Machine-learning estimates for materials that may not exist (not simulated directly)

Ba6Sr3Mg (P21/m)
functional: ML-r²SCAN
shear modulus: 5.9 GPa

Ni-Zn-La compound NiZnLa2 (P-3m1, #164)
functional: ML-HSE06
estimated band gap: 0.00 eV

a-Ge0.59Ga0.25Mg0.12Zn0.04O1.71
functional: ML-r²SCAN
remark: a learned potential made the glass
static dielectric constant: 8.8

Ta3Fe (Pm-3n), Fe and Ta on each other's sites, charge: 0
functional: ML-r²SCAN
energy to exchange two nearby atoms: 0.84 eV